orthorhombic In2BiSn3 in Cmmm; ML-r2SCAN meta-GGA; solar absorptance of an opaque sample 14.4 %
Y2Sc4Si6Ge9 in P63/mmc; ML-r2SCAN meta-GGA; solar absorptance of an opaque sample 42.4 %
orthorhombic ScH2Pt in Cmcm; ML-r2SCAN meta-GGA; solar absorptance of an opaque sample 50.7 %
tetragonal FeRh3Al2 in P4/mmm; ML-r2SCAN meta-GGA; solar absorptance of an opaque sample 46.5 %
trigonal ScPt3Zn2 in P-3m1; ML-r2SCAN meta-GGA; solar absorptance of an opaque sample 32.9 %
orthorhombic CZrPd in Cmcm; ML-r2SCAN meta-GGA; solar absorptance of an opaque sample 49.6 %
tetragonal Y2MgAl2Cu9P4 in P4/mmm; ML-r2SCAN meta-GGA; solar absorptance of an opaque sample 46.9 %
tetragonal Ag3Au4Li in I4/mmm; ML-r2SCAN meta-GGA; solar absorptance of an opaque sample 16.7 %